Estimates, from a fitted model

# ML-estimated band gap [electron-volts]; ML-estimated heat of formation [eV/atom]; ML-estimated average atomic volume [Å³]
Lu₀.₄₃Er₀.₅₇VO₄, 3.65 -3.16 13.06
K2In2GeTe6, 1.31 -0.60 35.7
Ba₀.₈Pb₀.₂Gd₂CoO₅, 2.26 -2.97 14.15
BiNb₂YbO₈, 3.69 -2.84 12.75
TlSbO₂, 2.27 -1.19 19.50
YKCs₂I₆, 3.84 -1.74 47.9
BeBaGeSe₄, 2.49 -1.14 26.6
PbTe₀.₉Se₀.₁, 0.26 -0.37 32.8
DyNaTe₂, 2.12 -1.49 31.5
Fe₇Sb₁₀S₁₈Cl₈, 1.27 -0.57 22.3
V₂Tm₂BaGe₂O₁₁, 2.15 -2.92 12.67
Ag₂BaSiTe₄, 1.30 -0.63 31.2
GaEr₄AsS₉, 2.24 -1.70 20.9
K₁.₉₆Rb₀.₀₄Te, 2.17 -1.21 45.3
GaP₀.₀₁N₄.₉₉O₁₄, 4.23 -0.43 13.05
CdGa₁.₇Al₀.₃S₄, 3.50 -0.95 22.4